Properties predicted by machine learning for materials that may not exist:

formula & space group & system & theory & remark & result \\
\hline
Ir(111)/NaTaO$_3$(001) (orthorhombic perovskite type) interface & - & - & ML-r2SCAN+rVV10 & this method failed a lab check & work of separation 1.05 J/m^2 \\
Ba$_2$CaAl$_3$TlAs$_6$ & Cmcm, orthorhombic & - & ML-r2SCAN+rVV10 & - & shear modulus 27.5 GPa \\
RbBe2AlI8 & R-3m & - & ML-DFT-r2SCAN & - & heat of formation -0.84 eV/atom \\
a-SiO$_2$/a-HfO$_2$ (oxide layer: 50% Dy + 50% Ge) & - & - & ML-DFT-r2SCAN & a learned potential made the glass; this method failed a lab check; the HfO2 is largely crystalline & Vth change -0.199 V \\
Ag(001) on SiC(11−20) (4H structure) & - & - & ML-r2SCAN+rVV10 & this method failed a lab check & work of separation 1.85 J/m^2 \\
Ba$_3$GaBSe$_6$ & Pc, monoclinic & - & ML-r2SCAN+U & - & m$_e$* 0.99 m0 \\
MgMn2F6 & R-3 & (10-11) surface & ML-r2SCAN+U+rVV10 & - & ionization potential 6.66 eV \\
BaZr3O4N2 & C2/m & O vacancy & ML-DFT-HSE06 & further charges may be stable & (0/+) defect level above the top of the valence band 2.86 eV \\
TiZn$_5$Au$_4$ & P4/mmm, tetragonal & - & ML-DFT-r2SCAN & - & heat of formation -0.24 eV/atom \\
Cu$_2$Ni$_7$GaGe$_3$ & I-4m2, tetragonal & diffusion of interstitial Cu, path: the easiest & ML-r2SCAN on a learned potential's paths & - & E$_m$ 0.26 eV \\
SrZr$_{0.75}$Sn$_{0.25}$O$_3$/Ba$_{0.5}$Ca$_{0.5}$Zr$_{0.25}$Hf$_{0.75}$O$_3$ heterojunction grown on KTaO$_3$(001) & - & - & an ML model of a dielectric-dependent hybrid with spin–orbit coupling & this method failed a lab check & valence band discontinuity ΔE$_v$ (positive if higher in SrZr$_{0.75}$Sn$_{0.25}$O$_3$) -0.09 eV \\
Pb2WMoO8 & I-4 & (103) surface & ML-r2SCAN+rVV10 & - & ionization potential 6.84 eV \\
CsK(NO$_3$)$_2$ & C2/c, monoclinic & - & ML-DFT-r2SCAN & without LO-TO splitting & highest optical phonon frequency at Γ 1421 cm-1 \\
Au$_2$O(SeO$_3$)$_2$ & Pba2, orthorhombic & F$_{O}$ & ML-DD-RSH-CAM & further charges may be stable & (-/0) defect level above the top of the valence band 3.08 eV \\
ScGa on Si(001) & - & - & ML-DFT-r2SCAN & - & interface energy 0.14 J/m^2 \\
Co$_2$AuS$_4$ & Fd-3m, cubic & paired Co-on-Au and Au-on-Co antisites, charge: 0 & ML-DFT-r2SCAN & - & formation energy of a close antisite pair 0.23 eV \\
ZnGa$_2$O$_4$ & Pnma, orthorhombic & - & ML-DFT-r2SCAN & without LO-TO splitting & highest optical phonon frequency at Γ 736 cm-1 \\
LaAlO3/La0.5Bi0.5ScO3 on Sr0.5Pb0.5TiO3(001) & - & - & an ML model of a dielectric-dependent hybrid with spin–orbit coupling & this method failed a lab check & conduction band discontinuity ΔE$_c$ (positive if higher in La$_{0.5}$Bi$_{0.5}$ScO$_3$) -0.80 eV \\
PbHgF$_6$ & R-3, rhombohedral & - & ML-DFT-r2SCAN & - & m$_h$* 1.93 m0 \\
amorphous silicon magnesium oxynitride (Si$_{0.58}$Mg$_{0.42}$O$_{0.909}$N$_{0.448}$) & - & - & an ML model of a learned potential & - & volumetric mass density 2.76 g/cc \\
K2(NO3)(N3) & P-421m & K vacancy, in the growth that favours it most & ML-r2SCAN with HSE06 band edges & further charges may be stable & E$_{form}$ (E$_F$ at midgap) 0.76 eV \\
Li2BeGeS4 & P2 & - & ML-DFT-HSE06 & - & estimated E$_{gap}$ 3.65 eV \\
Na$_2$Ge$_3$P$_3$ & C2/m, monoclinic & N$_{P}$, at the allowed chemical potentials that minimize its formation energy & ML-r2SCAN with HSE06 band edges & further charges may be stable & E$_{form}$ (E$_F$ at midgap) 1.46 eV \\
BeGa2S4 & I-4 & (210) surface & ML-r2SCAN+rVV10 & - & ionization potential 6.44 eV \\
LaIF2 & P-3m1 & - & ML-DFT-HSE06 & - & estimated E$_{gap}$ 4.46 eV \\
ZrGeO$_4$ & I4$_1$/amd, tetragonal & Ag$_{O}$ & an ML model of the study of a defect (r2SCAN, against HSE06's band edges, with one trapped carrier's self-interaction removed) & further charges may be stable & defect formation energy for a midgap Fermi level, minimized over the allowed atomic chemical potentials 3.74 eV \\
Cu3NbSe2S2 & Cmm2 & Ga on Cu's site & ML-DFT-HSE06 & further charges may be stable & (0/+) defect level above the top of the valence band 1.11 eV \\
a-Se$_{0.49}$Te$_{0.34}$Hf$_{0.17}$ & - & - & ML-r2SCAN with HSE06's shift & a learned potential made the glass; this method failed a lab check & estimated Tauc gap energy E$_T$ 1.11 eV \\
TiC/O-terminated diamond(111) interface & - & - & ML-DFT-r2SCAN & - & interface energy -5.58 J/m^2 \\
Zr6Si11 & P21/m & Si migration by the interstitial mechanism, path: the easiest & ML-r2SCAN on a learned potential's paths & - & E$_m$ 0.94 eV \\
a-Al$_{0.5}$Si$_{0.3}$K$_{0.2}$O$_x$ & - & - & ML-r2SCAN+rVV10 & a learned potential made the glass & ΔE$_{form}$ -3.03 eV/atom \\
Sr(111)/LaPO$_4$(010) (monazite type) interface & - & - & ML-r2SCAN+rVV10 & this method failed a lab check & work of separation 0.70 J/m^2 \\